Estimated by a model fitted to DFT

quartz (silica) (P3₂21), Sc–As complex (Sc(Si)–As(Si)) / ML-hybrid DFT (HSE06) (remark: shallow levels aren't counted) / (0/1+) CTL above the VBM: 0.56 eV
monoclinic HfO2 (P21/c), interstitial Cr next to interstitial Cr / ML-predicted hybrid DFT (HSE06) (remark: shallow levels aren't counted) / (2−/1−) CTL above the VBM: 5.19 eV